formula & space group & functional & mean longitudinal polar phonon [meV] \\
\hline
Ca2MgGe2O7 & P-421m & ML-r2SCAN & 46.9 \\
PtCaO2 & P4/mbm, #127 & ML-r2SCAN & 43.5 \\
Ca3Na3BSb4 & P63mc, #186 & ML-r2SCAN+rVV10 and r2SCAN & 22.5 \\
MgAg2GeSe4 & I-42m, #121 & ML-r2SCAN & 27.2 \\
Rb2SnF6 & P-3m1 & ML-r2SCAN & 28.6 \\
BaCu2SiSeS3 & P1 & ML-r2SCAN & 20.2 \\
Ba2Sb2O2Se3 & C2/m, #12 & ML-r2SCAN & 21.7 \\
NF7C & P21/m, #11 & ML-r2SCAN+rVV10 and r2SCAN & 48.0 \\